These calculated values have been blurred a little, so none is exact

Task: estimate the approximate HSE06 result for the +2 state of vacancy-mediated Se_Te (V_Te partner) in ZnTe (zinc-blende).
Answer: migration barrier (in all three dimensions) 1.45 eV